{"compound": "TaC(100)–BiOCl monolayer interface", "method": "ML-r²SCAN+rVV10", "unrelaxed work of adhesion [J m-2]": 0.48}
{"compound": "Tl2ThTe3", "space_group": "P4212", "system": "(001) surface", "method": "ML-r²SCAN+rVV10", "surface energy γ [J m-2]": 0.32}
{"compound": "Co(0001)/HfGeO₄(112)", "method": "ML-r²SCAN+rVV10", "remark": "this method failed a lab check", "ideal work of separation (W_sep) [J m-2]": 1.91}
{"compound": "Ga₆Zn₃V₂AlLa₃", "space_group": "#12", "method": "ML-DFT (r2SCAN)", "estimated VBM–CBM gap [eV]": 0.00}
{"compound": "I4̄ Ti₃Ge(101) on Pm3̄m Sr₃SnO(100)", "method": "ML-r²SCAN+rVV10", "remark": "this method failed a lab check", "separation work [J m-2]": 1.93}
{"compound": "monolayer PdSe2 on Ag(110)", "method": "ML-r²SCAN+rVV10 with HSE06 band edges", "remark": "this method failed a lab check", "φ_Bn [eV]": 0.69}
{"compound": "Bi(011̄2)–MoTe₂ monolayer interface", "method": "ML-r²SCAN+rVV10 with HSE06 band edges", "remark": "this method failed a lab check", "φ_Bn [eV]": 0.51}
{"compound": "YHf6Si7B4", "space_group": "Pm", "system": "(101) surface", "method": "ML-DFT (r2SCAN)", "workfunction [eV]": 4.17}
{"compound": "Sn₂Ru₁₀Al₅Si₃(421̄)", "space_group": "#12", "method": "ML-r²SCAN+rVV10", "workfunction [eV]": 4.74}
{"compound": "K8Bi2Te", "space_group": "Immm", "method": "ML-DFT (r2SCAN)", "formation energy per atom [eV/atom]": -0.69}
{"compound": "ZrCuNS", "space_group": "#166", "method": "ML-DFT (r2SCAN)", "electron band mass [m_e]": 0.91}
{"compound": "USr₂Na₂O₂S₄", "space_group": "#2", "system": "neutral Na vacancy, sodium chemical potential at its upper limit", "method": "ML-DFT (r2SCAN)", "formation energy [eV]": 3.55}
{"compound": "amorphous SiO₂–K₂O–Na₂O (75.8 mol% SiO₂, 12.4 mol% K₂O, 11.8 mol% Na₂O)", "method": "ML-r²SCAN with HSE06's shift", "remark": "a learned potential made the glass; this method failed a lab check", "estimated optical band gap E_g from the Tauc plot [eV]": 5.69}
{"compound": "Si(100) covered by Fe₅Si₃, with Ge segregation", "method": "ML-DFT (r2SCAN)", "energy per unit interface area [J m-2]": 1.82}
{"compound": "NbAgSi₃O₉", "space_group": "#188", "method": "ML-DFT (r2SCAN)", "formation energy per atom [eV/atom]": -2.66}
{"compound": "BeCd₄S₅", "space_group": "#82", "system": "S self-interstitial", "method": "ML-r²SCAN with HSE06 band edges", "remark": "further charges may be stable", "(+1/0) donor level above the valence band [eV]": 0.69}
{"compound": "TaGeSe₂(041)", "space_group": "#55", "method": "ML-DFT (r2SCAN)", "workfunction [eV]": 4.84}
{"compound": "Cu₅Li₃Na₂P₅", "space_group": "#1", "method": "ML-DFT (PBEsol)", "electrical resistivity at 300 K [μΩ·cm]": 25.2}
{"compound": "junction between InP and In₀.₆₈₇₅Al₀.₁₂₅Ga₀.₁₈₇₅As, strained to InP (110)", "method": "ML-HSE06 + spin-orbit coupling", "remark": "this method failed a lab check", "CBM of In₀.₆₈₇₅Al₀.₁₂₅Ga₀.₁₈₇₅As relative to InP [eV]": -0.21}
{"compound": "amorphous Zr0.9Si0.1O2 on GaN", "method": "ML-r²SCAN with hybrid band edges", "remark": "a learned potential made the glass; this method failed a lab check", "electron injection barrier [eV]": 1.54}
{"compound": "C₁₀H₉BrO₆", "space_group": "#2", "method": "ML-r²SCAN+rVV10", "electron band mass [m_e]": 7.1}
{"compound": "TiZr₂O₆", "space_group": "#136", "system": "Br substituting for O", "method": "ML-r²SCAN+rVV10 with HSE06 band edges", "remark": "further charges may be stable", "(+1/0) donor level above the valence band [eV]": 3.56}
{"compound": "junction between Pb₀.₅Sr₀.₅SnO₃ and SrTiO₃, strained to NaTa₀.₂₅Nb₀.₇₅O₃ (001)", "method": "an ML model of a dielectric-dependent hybrid + spin-orbit coupling", "remark": "this method failed a lab check", "CBM of SrTiO₃ relative to Sr₀.₅Pb₀.₅SnO₃ [eV]": -0.37}
{"compound": "amorphous Ge₂₁Te₂₄Se₅₅ (at.%)", "method": "ML-hybrid DFT (HSE06)", "remark": "a learned potential made the glass", "estimated E_gap (excl. tail states) [eV]": 1.94}
{"compound": "BiNi₅Pt", "space_group": "#143", "method": "ML-DFT (r2SCAN)", "estimated VBM–CBM gap [eV]": 0.00}
{"compound": "Ca₁₅Rh", "space_group": "#123", "method": "ML-DFT (r2SCAN)", "ħω_p [eV]": 3.30}
{"compound": "Co₄NbGe₃", "space_group": "#166", "method": "ML-DFT (r2SCAN)", "ħω_p [eV]": 2.93}
{"compound": "CuKS", "space_group": "#62", "system": "Cl substituting for S, at the chemical potential limit most favorable to the defect", "method": "ML-r²SCAN+rVV10 with HSE06 band edges", "remark": "further charges may be stable", "defect formation enthalpy with the Fermi energy at midgap [eV]": 2.46}
{"compound": "RuSeS", "space_group": "R3m", "method": "ML-r²SCAN+rVV10", "mean linear CTE at 300 K [ppm/°C]": 6.8}
{"compound": "amorphous Si89Te11 oxynitride with 25% N", "method": "ML-r²SCAN with HSE06's shift", "remark": "a learned potential made the glass; this method failed a lab check", "estimated optical band gap E_g from the Tauc plot [eV]": 4.18}
{"compound": "Ga₂PtLa₆(112̄1)", "space_group": "#189", "method": "ML-DFT (r2SCAN)", "workfunction [eV]": 2.94}
{"compound": "CuNiSrSi₂", "space_group": "#119", "method": "ML-DFT (r2SCAN)", "ħω_p [eV]": 5.34}